ML estimates for possibly hypothetical materials

Task: estimate the ML-r²SCAN+rVV10 result for I41md NbAs(101) on Pm-3m AuZn(100) (remark: this method failed a lab check).
Answer: work of separation 2.43 J/m²

Q: What does ML-r²SCAN+rVV10 give for NiSb(10-10)/MgAl2C2(10-11) (remark: this method failed a lab check)?
A: The work of separation is 0.80 J/m².

Task: estimate the ML-r²SCAN+rVV10 result for TaO2(100)/InSe(0001) [P-6m2] (remark: this method failed a lab check).
Answer: work of separation 0.20 J/m²

Task: estimate the ML-r²SCAN+rVV10 result for Fm-3m CaF2(111) on Pnma BaSi2O5(100) (remark: this method failed a lab check).
Answer: work of separation 0.31 J/m²

Q: What does ML-r²SCAN+rVV10 give for In(101)/Gd2O3(110) (remark: this method failed a lab check)?
A: The work of separation is 0.89 J/m².

Q: What does ML-r²SCAN+rVV10 give for InSb(110)/LaGaO3(001) (remark: this method failed a lab check)?
A: The work of separation is 0.61 J/m².

Q: What does ML-r²SCAN+rVV10 give for LaS(100)/bcc W(100) (remark: this method failed a lab check)?
A: The work of separation is 2.37 J/m².

Task: estimate the ML-r²SCAN+rVV10 result for P63/mmc MoS2(0001) on R-3m Ba3Nb2O8(0001) (remark: this method failed a lab check).
Answer: work of separation 0.30 J/m²

Q: What does ML-r²SCAN+rVV10 give for WSi2(110)/Nb3Ge(100) (remark: this method failed a lab check)?
A: The work of separation is 4.06 J/m².

Q: What does ML-r²SCAN+rVV10 give for Y3Ge4(001)/InGa3N4(010) [wurtzite (11-20)] (remark: this method failed a lab check)?
A: The work of separation is 1.99 J/m².

Task: estimate the ML-r²SCAN+rVV10 result for F-43m YPtSb(110) on F-43m GaAs(110), fit 2 (remark: this method failed a lab check).
Answer: work of separation 1.16 J/m²

Task: estimate the ML-r²SCAN+rVV10 result for RbTmS2(0001)/Si(110), coincidence cell 2 (remark: this method failed a lab check).
Answer: work of separation 0.35 J/m²